This document contains no calculations or measurements, only machine-learned estimates of what each named method would give. Some random noise has been added.

The predicted separation energy per unit area (after relaxation, impurity kept on the side that minimizes the energy) for Pb(111) on rock salt-structured MgO(110) with oxygen at 4.7 atoms per nm² where the two meet (remark: not checked against measurements), using ML-estimated DFT (r2SCAN), is about 0.7 J/m².
For Ru(0001) in contact with B-terminated aluminium diboride-structured NbB2(0001) across an interface containing 1.0e15 atoms/cm² of manganese (remark: this method has passed no lab check, and failed one on pairs that react), ML-estimated r²SCAN+rVV10 gives the relaxed work of separation (impurity left on the energetically preferred surface) as 5.2 J/m².
In ML-estimated DFT (r2SCAN), the interfacial work of separation associated with the Pt(111)/fluorite-structured CaF2(111) interface after the addition of 9.0e14 atoms/cm² of phosphorus (remark: not checked against measurements) is 0.0 J/m².
For a film of Ga(010) on Ta-terminated TaN(10-11) (tungsten carbide type) with 4.4 chlorine atoms per square nanometre at the interface (remark: not checked against measurements), we find the ML-estimated DFT (r2SCAN) relaxed work of separation to be about 0.9 J/m².
The ML-estimated DFT (r2SCAN) functional places the film-substrate work of separation (including relaxation, with the impurity remaining on the surface where it is more stable) for the TiN(001)/anti-CdI2-structured Ta2C(01-12) stack with oxygen at a coverage of 0.44 ML between the layers (remark: not checked against measurements) at 0.91 J/m².
As for TiN(001) on M′-fergusonite-structured YTaO4(010) with chlorine impurities at 2.5e14 cm⁻² trapped beneath the film (remark: this method failed a lab check: a work of adhesion's change between two substrates), the relaxed work of adhesion with ML-estimated r²SCAN+rVV10 comes out at 0.45 J/m².
Checked the ML-estimated r²SCAN+rVV10 work of separation after relaxation for TiN(001) in contact with rock salt-structured HfC(001) across an interface containing 7.0e14 atoms/cm² of oxygen (remark: this method has passed no lab check, and failed one on pairs that react) and got 1.50 J/m².
